Estimates, from a fitted model

For each compound: ML-estimated band gap energy [electronvolts]; ML-estimated linear coefficient of thermal expansion [ppm/°C]; ML-estimated thermal conductivity [W/(m K)]; ML-estimated average volume per atom [Å³]
AgTmS2, 2.50 11.7 1.12 22
Ba2Mg0.98Sr0.02Na1.86Se2O2, 3.16 18.2 1.38 22
Ca0.3Nd1.7ScO4, 5.30 9.9 1.95 13.7
Ba1.2Sr0.8ZnWO6, 3.58 11.5 2.22 13.1
Zn5Si2Sb2P4, 1.17 7.6 4.57 21
Cu1.96Ag0.04ZnSnS4, 1.49 9.3 3.60 20
ErCl2.82F0.18, 6.26 20.4 1.20 27
Ga0.8Al0.2CuSe2, 1.82 9.3 2.99 22
barium orthogermanate, 5.10 14.2 2.17 17.0
Co2Ta2O7, 2.85 8.3 3.18 11.2
Pt3Pd2F20, 1.84 18.6 2.39 12.6
tetragonal H3AsO4 (I-42m), 5.59 24.7 3.07 10.7
Nd0.25Pr0.75InO3, 3.94 9.8 2.37 13.9
S4I3N14, 2.99 33.5 2.38 19.1
CsLuCdTe2.85Al0.15 (Cmcm), 1.75 22.1 0.63 36
La0.4Tb0.6RhO3 (Pnma), 1.46 8.4 3.15 11.9
Gd0.58Sc1.42Se3, 1.08 12.5 1.28 24
SrHf0.59Ti0.41O3, 3.59 8.3 4.29 12.9
Ni2S3O8 (P63mc), 4.06 14.1 4.46 12.3
Cu2RbO2, 1.90 19.1 1.71 16.4
orthorhombic Li0.95Zn0.05Ge1.9Ga0.1N3 (Cmc2_1), 3.77 6.4 16.4 11.2
Mn2Te3Se8, 1.17 20.2 1.06 26
orthorhombic GeB4Se7 (Pmn2_1), 2.36 10.3 3.68 19.3
Be3Ga2Si6O18, 8.19 0.5 8.8 11.7